These notes report only estimates from a machine-learned model of what the named methods would give, not calculations or measurements. Some random noise has been added.

The table lists the surrogate HSE06 Eb for neutral pair from neutral constituents (energy released on pairing) for the (N_O + Al_i) complex in theta-Al2O3 as 6.07 eV.
Estimated binding energy Eb for neutral defects (energy released on pairing) for a Hf interstitial defect paired with a S interstitial defect in θ-aluminum(III) oxide (C2/m) (surrogate HSE06): 6.0 eV.
With exchange and correlation described by surrogate HSE06, the binding energy (positive if they attract) (between neutral defects) for Sc on Hf's site next to interstitial Hf in HfZrO4 (Pc, an ordered alloy) is 5.2 eV.
System: a substitutional hydrogen impurity at the sulfur site paired with a substitutional bromine impurity at the sulfur site in tungstenite (WS2) (P63/mmc, No. 194); functional: surrogate HSE06; complex binding energy (neutral pair from neutral constituents, energy cost of separating the pair): 1.22 eV.
